At the ML-r²SCAN level, a neutral Co vacancy in Ta4CoGe in P-31m (Co-rich) shows a change of net moment of 0.02 μB. At the ML-r²SCAN level, a neutral Se vacancy in ZnSe2 in Pa-3 (Se-rich) shows a change of net moment of 0.00 μB.